Surrogate-model predictions for real and hypothetical materials.

[ML-DFT-HSE06] Cd3Mg2TeS4 (C2, no. 5): predicted band gap = 2.2 eV
[ML-DFT-r2SCAN] Sc3Pt2Al3 (P-62m, no. 189): unscreened plasma frequency = 4.3 eV
[ML-DFT-r2SCAN] Li4Y3ZrSnIr4Au3 (F-43m): predicted band gap = 0.0 eV
[ML-r²SCAN+rVV10] monolayer PbI2 on Td-WTe2: unrelaxed work of adhesion = 0.2 J/m2
[an ML model of a dielectric-dependent hybrid + SOC] BaSn0.5Ti0.5O3/PbZr0.75Sn0.25O3 interface grown on LaScO3(001) (remark: this method failed a lab check): conduction band offset of PbZr0.75Sn0.25O3 with respect to BaSn0.5Ti0.5O3 = -0.5 eV
[ML-r²SCAN+rVV10 with HSE06 band edges] Pa-3 MgSe2(100) on Fd-3m Si(100), fit 2: valence band offset of MgSe2 with respect to Si = -0.6 eV
[ML-r²SCAN+rVV10] CrSe2 (2L) (remark: this method failed a lab check): W_sep = 0.44 J/m2
[ML-r²SCAN+rVV10] cubic TiW (100) [bcc (100)]/cubic Ge (111) stack (remark: this method failed a lab check): ideal work of separation = 3.3 J/m2